Within ML-r²SCAN, Zn<sub>3</sub>In<sub>2</sub>GeAu<sub>6</sub> in P2/m, no. 10 is found to have an Im ε<sub>inter</sub> at ħω = 0.5 eV of 136.
Within ML-r²SCAN, Nb<sub>5</sub>Cl<sub>9</sub>O<sub>5</sub>F<sub>6</sub> in Cmm2, no. 35 is found to have a maximum g<sub>33</sub> over all directions of 90 mV m/N.
Sn<sub>2</sub>Cu<sub>3</sub> in Fdd2, no. 43 was studied in ML-r²SCAN, where its Im ε<sub>inter</sub> at ħω = 3 eV equals 11.2.
Within ML-r²SCAN, Nb4VW3 in Pmmm is found to have an avg. Im ε<sub>inter</sub> for λ from 800 to 2500 nm of 49.7.